# Neural-network predictions for real and hypothetical materials

We ran ML-r2SCAN on LiTl3Zn6Ag2S12 (I-42m) and found that its average LTC at 300 K excluding isotope scattering, from r2SCAN Boltzmann transport calculations is 2.49 W/m·K.
We ran ML-r2SCAN on Nd2Pb2O7 (I4/mmm, no. 139) and found that its average LTC at 300 K excluding isotope scattering, from r2SCAN Boltzmann transport calculations is 3.5 W/m·K.
We ran ML-r2SCAN+rVV10 on KAuS (Cmcm) (at 300 K) and found that its lattice thermal conductivity κl in the absence of isotopic disorder is 1.50 W/m·K.
When La3Bi5O12 (P-1) (at 300 K) is calculated with ML-r2SCAN, the lattice thermal conductivity κl in the absence of isotopic disorder is 1.37 W/m·K.
We ran ML-r2SCAN+rVV10 on Ca6Si2AsP5 (C2221, no. 20) (at T = 300 K) and found that its lattice thermal conductivity κl in the absence of isotopic disorder is 3.6 W/m·K.
We ran ML-r2SCAN+U on Sc2Fe2TeWO12 (P4mm) (at 300 K) and found that its lattice thermal conductivity κl in the absence of isotopic disorder is 9.8 W/m·K.
We ran ML-r2SCAN+rVV10 on Mg5Bi10Te12Se8 (I-4, no. 82) (at T = 300 K) and found that its lattice thermal conductivity κl in the absence of isotopic disorder is 0.83 W/m·K.
We ran ML-r2SCAN on C5H11N (P21/c, no. 14) (temperature: 300) and found that its average LTC at 300 K excluding isotope scattering, from r2SCAN Boltzmann transport calculations is 1.64 W/m·K.
When Hf2SnS6 (C2/m, no. 12) (at T = 300 K) is calculated with ML-r2SCAN+rVV10, the lattice thermal conductivity κl in the absence of isotopic disorder is 5.9 W/m·K.
We ran ML-r2SCAN on Ba21Mg3Te2As7N13 (P-1, no. 2) (at T = 300 K) and found that its lattice thermal conductivity κl in the absence of isotopic disorder is 0.77 W/m·K.
When NdAg2Zn2GaTe2O12 (I41/acd, no. 142) (temperature: 300) is calculated with ML-r2SCAN, the average LTC at 300 K excluding isotope scattering, from r2SCAN Boltzmann transport calculations is 2.06 W/m·K.
When Ca2ZrS4 (Pbam, no. 55) is calculated with ML-r2SCAN, the average LTC at 300 K excluding isotope scattering, from r2SCAN Boltzmann transport calculations is 2.62 W/m·K.
When LiYSe2 (R-3m, no. 166) (temperature: 300) is calculated with ML-r2SCAN, the average LTC at 300 K excluding isotope scattering, from r2SCAN Boltzmann transport calculations is 2.53 W/m·K.
When K2TlTeH2Cl9 (I4/mmm, no. 139) (at T = 300 K) is calculated with ML-r2SCAN, the lattice thermal conductivity κl in the absence of isotopic disorder is 0.37 W/m·K.
When Ag4GaVO6 (Pmn21, no. 31) is calculated with ML-r2SCAN+rVV10, the average LTC at 300 K excluding isotope scattering, from r2SCAN Boltzmann transport calculations is 0.85 W/m·K.
When Al6TeO12 (R-3, no. 148) (temperature: 300) is calculated with ML-r2SCAN, the average LTC at 300 K excluding isotope scattering, from r2SCAN Boltzmann transport calculations is 18.4 W/m·K.
We ran ML-r2SCAN on Y2Tl2Se3S3 (P21, no. 4) (at T = 300 K) and found that its lattice thermal conductivity κl in the absence of isotopic disorder is 0.61 W/m·K.
When NaSi4As5 (P21/m, no. 11) (at T = 300 K) is calculated with ML-r2SCAN+rVV10, the lattice thermal conductivity κl in the absence of isotopic disorder is 2.83 W/m·K.
When CaMn3Be3GeS8Cl8 (Cc, no. 9) (temperature: 300) is calculated with ML-r2SCAN, the average LTC at 300 K excluding isotope scattering, from r2SCAN Boltzmann transport calculations is 0.79 W/m·K.
We ran ML-r2SCAN on MgZr(BO3)2 (Ibca, no. 73) (temperature: 300) and found that its average LTC at 300 K excluding isotope scattering, from r2SCAN Boltzmann transport calculations is 6.5 W/m·K.
When C7H10S2 (Fdd2, no. 43) (at T = 300 K) is calculated with ML-r2SCAN+rVV10, the lattice thermal conductivity κl in the absence of isotopic disorder is 1.36 W/m·K.
We ran ML-r2SCAN on Ba12TaIrPd4O24 (P3, no. 143) (at T = 300 K) and found that its lattice thermal conductivity κl in the absence of isotopic disorder is 1.42 W/m·K.
We ran ML-r2SCAN on SrDy2O(BO3)2 (R-3c, no. 167) (at T = 300 K) and found that its lattice thermal conductivity κl in the absence of isotopic disorder is 1.85 W/m·K.
We ran ML-r2SCAN on GaB3N4 (P-43m, no. 215) (at T = 300 K) and found that its lattice thermal conductivity κl in the absence of isotopic disorder is 100 W/m·K.